Machine-learning estimates, not calculations

Within estimated r²SCAN+rVV10, Fd-3m SrPd2(100) on Fd-3m LaMg2(100) is found to have a work per unit area to separate the interface into two free surfaces of 2.48 J/m².
Within estimated r²SCAN+rVV10, cubic Rb2O(110) deposited on tetragonal SnO2(100) is found to have a work per unit area to separate the interface into two free surfaces of 0.97 J/m².
TiSi2(010) (Cmcm) deposited on monoclinic TaON(100) was studied in estimated r²SCAN+rVV10 (remark: this method failed a lab check: work of separation), where its work per unit area to separate the interface into two free surfaces equals 2.25 J/m².
Within estimated r²SCAN+rVV10, bcc Na(110) deposited on pyrite-type RuTe2(110) (remark: this method failed a lab check: work of separation) is found to have a work per unit area to separate the interface into two free surfaces of 1.29 J/m².
Within estimated r²SCAN+rVV10, hexagonal Ti2InN(0001) deposited on TaN(10-11) (P-6m2) is found to have a work per unit area to separate the interface into two free surfaces of 4.47 J/m².
Within estimated r²SCAN+rVV10, cubic LaRu2(100) deposited on hexagonal MgTe(11-20) (remark: this method failed a lab check: work of separation) is found to have a work per unit area to separate the interface into two free surfaces of 1.49 J/m².
Within estimated r²SCAN+rVV10, orthorhombic CrB(111) deposited on monoclinic NbAs2(001) is found to have a work per unit area to separate the interface into two free surfaces of 3.45 J/m².
cubic MgAg(111) deposited on cubic LaH2(111) was studied in estimated r²SCAN+rVV10, where its work per unit area to separate the interface into two free surfaces equals 1.38 J/m².
pyrochlore Bi2Ru2O7(111) deposited on cubic AcH2(111) was studied in estimated r²SCAN+rVV10, where its work per unit area to separate the interface into two free surfaces equals 3.79 J/m².
cubic HoTl(110) deposited on orthorhombic Ir2Si(100) was studied in estimated r²SCAN+rVV10, where its work per unit area to separate the interface into two free surfaces equals 3.93 J/m².
Within estimated r²SCAN+rVV10, rhombohedral GaF3(01-12) deposited on antiperovskite K3AuO(110) is found to have a work per unit area to separate the interface into two free surfaces of 0.76 J/m².
Within estimated r²SCAN+rVV10, tetragonal ZnF2(101) deposited on hexagonal SrTa4O11(11-22) is found to have a work per unit area to separate the interface into two free surfaces of 0.82 J/m².